Estimated by a model fitted to DFT

At the estimated r2SCAN level, vacancy-assisted diffusion of substitutional Sn on C sites in 4H-carborundum [P63mc, No. 186] (-1 charge state) shows a migration barrier of 4.97 eV.